Surrogate-model predictions

We ran surrogate HSE06 on C in an interstitial position next to Li in an interstitial position in zincblende gallium arsenide [F-43m, cubic] (remark: shallow levels aren't counted) and found that its transition level ε(0/-) measured from the VBM is 1.31 eV.
We ran ML-HSE06 on La substituting for Zn next to an O interstitial in IGZO [P2/m, monoclinic] (ordered arrangement of the alloy atoms) (remark: shallow levels aren't counted) and found that its transition level ε(2+/+) measured from the VBM is 0.21 eV.
We ran ML-HSE06 on Fe on Ga's site next to W on Ga's site in β-Ga2O3 [C2/m] (remark: shallow levels aren't counted) and found that its transition level ε(2+/+) measured from the VBM is 2.49 eV.
When In on Ga's site next to Y on Ga's site in wurtzite GaN [P63mc] is calculated with ML-HSE06, the binding energy for neutral defects (> 0 is attractive) is -0.05 eV.
When Cd on Al's site next to interstitial N in alpha-Al2O3 [R-3c] is calculated with estimated HSE06 (remark: shallow levels aren't counted), the transition level ε(-/2-) measured from the VBM is 4.22 eV.
When a P substitutional next to Cu in an interstitial position in silicon-I is calculated with ML-HSE06 (remark: shallow levels aren't counted), the transition level ε(2+/+) measured from the VBM is 0.53 eV.
When Cd substituting for Mg next to Hf substituting for Mg in magnesium oxide [Fm-3m, cubic] is calculated with estimated HSE06 (remark: shallow levels aren't counted), the transition level ε(3+/2+) measured from the VBM is 0.12 eV.
When Cu substituting for Zn next to Zr substituting for Zn in wurtzite zinc oxide [P63mc, hexagonal] is calculated with ML-estimated HSE06, the binding energy for Cu_Zn⁰ + Zr_Zn²⁺ + e⁻ → (Cu_Zn–Zr_Zn)⁺ (> 0 is attractive) is 0.83 eV.
We ran ML-estimated r²SCAN on N migration by the interstitial mechanism in SiC [P63mc] (4H, charge +3) and found that its migration barrier is 1.74 eV.
When Cr migration by the interstitial mechanism in HfO2 [P21/c] (monoclinic, charge +1) is calculated with surrogate r²SCAN, the migration barrier is 2.84 eV.
We ran estimated HSE06 on As substituting for In next to As substituting for In in zincblende indium phosphide and found that its binding energy for Fermi level in the middle of the gap (> 0 is attractive) is 0.34 eV.
When an O antisite on the Zr site next to Sr substituting for Zr in m-zirconia is calculated with estimated HSE06, the binding energy for O_Zr²⁻ + Sr_Zr²⁻ → (O_Zr–Sr_Zr)⁴⁻ (> 0 is attractive) is 0.34 eV.
We ran ML-estimated HSE06 on the O vacancy next to Co in an interstitial position in C-type scandium oxide (remark: shallow levels aren't counted) and found that its transition level ε(2+/+) measured from the VBM is 3.54 eV.
When S substituting for P next to Se substituting for P in cubic gallium phosphide is calculated with estimated HSE06, the binding energy for Fermi level at the valence band maximum (> 0 is attractive) is -0.34 eV.
When Al on B's site next to P on B's site in h-BN [P63/mmc] is calculated with ML-estimated HSE06, the binding energy for Fermi level at the conduction band minimum (> 0 is attractive) is 0.27 eV.
We ran estimated HSE06 on C substituting for O next to N substituting for O in rutile germanium dioxide (remark: shallow levels aren't counted) and found that its transition level ε(3+/+) measured from the VBM is 2.03 eV.
We ran ML-predicted HSE06 on Ga on Si's site next to interstitial Cr in zinc-blende SiGe [F-43m] (an ordered alloy) (remark: shallow levels aren't counted) and found that its transition level ε(+/0) measured from the VBM is 0.44 eV.
We ran ML-estimated HSE06 on Sc on Si's site next to interstitial C in α-quartz SiO2 [P3221] and found that its binding energy for neutral defects (> 0 is attractive) is 3.87 eV.
We ran ML-HSE06 on Ga substituting for Se next to Li substituting for Zn in zincblende zinc selenide (remark: shallow levels aren't counted) and found that its transition level ε(-/2-) measured from the VBM is 1.91 eV.
When Si substituting for Ce next to Zn substituting for Ce in ceria (CeO2) [Fm-3m, cubic] is calculated with ML-estimated HSE06 (remark: shallow levels aren't counted), the transition level ε(2+/+) measured from the VBM is 0.52 eV.
When Sn interstitial migration in bulk 2H-tungsten disulfide (+2 charge state) is calculated with ML-r²SCAN, the migration barrier is 1.44 eV.
We ran estimated HSE06 on La on In's site next to Zn on In's site in bixbyite In2O3 [Ia-3] and found that its binding energy for La_In⁰ + Zn_In⁻ → (La_In–Zn_In)⁻ (> 0 is attractive) is 0.19 eV.
When F substituting for O next to Sc substituting for La in rhombohedral lanthanum aluminate [R-3c, rhombohedral] is calculated with ML-predicted HSE06, the binding energy for F_O⁺ + Sc_La⁺ → (F_O–Sc_La)²⁺ (> 0 is attractive) is 0.01 eV.